At the ML-r2SCAN+D3 level, amorphous As0.53S0.47 (remark: a learned potential made the glass) shows a formation energy per atom (ΔE_f) of -0.01 eV/atom. According to ML-r2SCAN+D3, amorphous Ga0.16Ge0.32Se0.04S0.48 (remark: a learned potential made the glass) has a formation energy per atom (ΔE_f) of -0.34 eV/atom.